Estimates, from a fitted model

What's the ML-estimated direct bandgap of CdSbTe2? It's 0.23 eV.